Estimates, from a fitted model

# ML-estimated band gap [electron volts]; ML-estimated total thermal conductivity [W/(m K)]
AlInS3 (P61) is 3.0 1.21
ZnGa0.29Eu0.71O2 is 2.3 3.15
FeC2N2.97O0.03 (P21/c) is 3.2 8.1
BaPb2S6W (P21/c) is 1.8 0.61
Cs3Bi1.94Sb0.06Cl9 is 3.1 0.299
DyAsSe0.5S3.5 is 2.1 1.56
Hf0.75Pd0.25S2 is 1.3 8.7
HoMoO4F (C2/m) is 3.8 2.67